Surrogate-model predictions

Compound, Functional, Remark, Work of separation [J/m²]
film of Y5Si3 (10-10) on Na (100), ML-r2SCAN+rVV10, -, 0.9
film of WC (10-10) on Sr2Ru3O10 (10-1), ML-r2SCAN+rVV10, -, 2.49
film of Ge2As2Te5 (0001) on AlAs (111)A, ML-r2SCAN+rVV10, -, 0.49
film of FePt (001) on ZrGe (110), ML-r2SCAN+rVV10, -, 3.88
I4/mmm TaNi2(001) on I-42d AgInSe2(110), ML-r2SCAN+rVV10, this method failed a lab check: work of separation, 2.17
film of MnAs (10-10) on Ga2AsP (100) [zincblende (110)], ML-r2SCAN+rVV10, this method failed a lab check: work of separation, 1.53
film of Cu (110) on Ba2TiO4 (10-1), ML-r2SCAN+rVV10, this method failed a lab check: work of separation, 1.18
P63/mmc Os(0001) on Pnma Ni2Ge(100), ML-r2SCAN+rVV10, -, 3.73
Fm-3m ThP(100) on Fm-3m MgO(100), ML-r2SCAN+rVV10, this method failed a lab check: work of separation, 0.64
Im-3m Fe(111) on R-3m Al4C3(0001), ML-r2SCAN+rVV10, this method failed a lab check: work of separation, 1.72
film of Si (100) on GaSe (0001) [P6_3/mmc], ML-r2SCAN+rVV10, -, 0.28
film of TiAl3 (101) on GdNbO4 (010), ML-r2SCAN+rVV10, this method failed a lab check: work of separation, 1.66
P63/mmc Tc(10-11) on Pnma NiSi(111), ML-r2SCAN+rVV10, -, 4.99
film of InN (11-20) on LaCuO2 (01-12), ML-r2SCAN+rVV10, -, 1.04
film of RbCaF3 (110) on GaAs (110), ML-r2SCAN+rVV10, -, 0.67
Zn (0001) on TiB (210), ML-r2SCAN+rVV10, "this method has passed no lab check, and failed one on pairs that react", 2.64
film of AuSn (10-10) on Ba2Nb5O9 (001), ML-r2SCAN+rVV10, -, 1.05
Pnnm Pd2B(101) on Pm-3m Pd3Sn(111), ML-r2SCAN+rVV10, -, 3.04
Fm-3m PbS(100) on P-3m1 La2O2S(0001), ML-r2SCAN+rVV10, -, 0.5
film of FePd (001) on FeCo (110), ML-r2SCAN+rVV10, -, 5.54
Ba(110) on Ta-ended Ta2AlC(0001) (211 MAX structure), ML-r2SCAN+rVV10, "this method has passed no lab check, and failed one on pairs that react", 1.93
Nb(110) on B-ended MgB2(10−14) (aluminium diboride structure), ML-r2SCAN+rVV10, "this method has passed no lab check, and failed one on pairs that react", 3.12
film of NbC (100) on Ag (111), ML-r2SCAN+rVV10, -, 1.69
film of AlTi4N3 (0001) on Ti3Al (0001), ML-r2SCAN+rVV10, -, 5.08